Rough figures, taken from calculations and perturbed at random.

In approximate r2SCAN meta-GGA, the impurity segregation energy (interface minus bulk Si0.75Ge0.25) associated with Ga substituting for Ge or Si at the Si/Si0.75Ge0.25(001) interface (areal density 1.66 × 10¹⁴ cm⁻²) (remark: the alloy is an ordered stand-in) is -0.11 eV.
For a system consisting of a Zn0.9375Cd0.0625Te/Cd0.0625Mg0.9375Se heterostructure grown on InP(001), the approximate HSE06 + SOC VBM of Zn0.9375Cd0.0625Te relative to Cd0.0625Mg0.9375Se is about 1.75 eV.
[approximate r²SCAN+rVV10 with HSE06 band edges] The VBM of WSe2 relative to HfSeS for HfSeS/WSe2 bilayer (remark: this method failed a lab check: barrier for holes) is 1.3 eV.
Our approximate HSE06 hybrid DFT estimate of the ΔEm for 3D migration for Pd migration by the interstitial mechanism in TiO2 (I41/amd, anatase, charge +2) is 1.4 eV.
Next is Fe_i diffusion in orthorhombic yttrium fluoride (#62, +3 charge state, unpaired electrons: 5), where approximate HSE06 hybrid DFT puts the migration barrier height along [0 1 0] at 2.2 eV.
The approximate HSE06 hybrid DFT value of the metastable (1-/2-) thermodynamic transition level above the valence band edge for substitutional Al on the Hf site paired with substitutional Ba on the Hf site in monoclinic hafnium oxide (remark: the host may rearrange around Al_Hf–Ba_Hf(-1)) is about 1.99 eV.
The approximate r2SCAN meta-GGA number for the single-vacancy formation energy of migration of the Pd_Ti–V_Ti pair in hcp titanium (#194) is about 2.7 eV.
In the approximate HSE06 hybrid DFT description of In on Zn's site next to Sn on Zn's site in wurtzite ZnO (P63mc), the complex binding energy (positive means attraction) for neutral pair from neutral constituents is 0.15 eV.
The short answer is that the approximate r²SCAN+rVV10 with HSE06 band edges VBM of HfS3 relative to ZrNBr for ZrNBr/HfS3 bilayer (remark: this method failed a lab check: barrier for holes) is 0.2 eV.
The approximate r2SCAN meta-GGA impurity segregation energy (interface minus bulk GaAs) for substitutional Ge on the Al or Ga site at the Al0.5Ga0.5As/GaAs(001) heterointerface (areal density 1.56 × 10¹⁴ cm⁻²) is about 0.01 eV.
